# A fitted model's guesses for possibly hypothetical materials (not first-principles results)

monoclinic C2H6KO6P(10-1) surface (P21/c), from the bulk band edges; ML-HSE06 hybrid DFT; ionization energy: 7.44 eV